Surrogate-model predictions for possibly hypothetical materials (not first-principles results):

hexagonal Rh2Zn2Al intermetallic (P63/mmc) was studied in ML-r2SCAN meta-GGA, where its luminous transmittance T_lum for a 10 nm thin film equals 31.3 %.
Within ML-r2SCAN shifted to the HSE06 gap + SOC, CsNaHfS3 (Cmcm) is found to have a birefringence at a wavelength of 589 nm of 0.203.
monoclinic RbAc(SO4)2 (P21/m) was studied in ML-HSE06 hybrid DFT, where its predicted energy gap including spin-orbit interaction equals 7.72 eV.
cubic calcium cadmium mercury selenide (Ca5Cd6Hg9Se20) (P-43m) was studied in ML-r2SCAN+rVV10, where its transverse speed of sound equals 1.27 km s⁻¹.
orthorhombic SrMgAl7Ga2Ag (Imm2) was studied in ML-r2SCAN meta-GGA, where its interband contribution to ε2 at 1.5 eV equals 40.8.
Within ML-r2SCAN+U, orthorhombic chromium hafnium oxide (CrHfO4) (Cmmm) is found to have a R at λ = 650 nm of 13.4 %.
MgRuO3 (Im-3) was studied in ML-r2SCAN+U, where its site magnetic moment (max.) equals 1.16 μ_B.
Interstitial In in CrIn3Te3O3 (P2) (in the growth that favours it most) was studied in ML-r2SCAN with HSE06 band edges (remark: further charges may be stable), where its formation energy E_f of the defect with charge +2 for a Fermi level at the top of the valence band equals 1.40 eV.